Predictions of a model fitted to DFT for known or invented materials.

ML-HSE06 hybrid DFT predicts that Zn8In4Te7Se7 [P-1] has an estimated band gap of 1.72 eV.
ML-r2SCAN meta-GGA gives amorphous As24Ge29Se15Te32 (remark: a learned potential made the glass) a static dielectric constant of 18.6.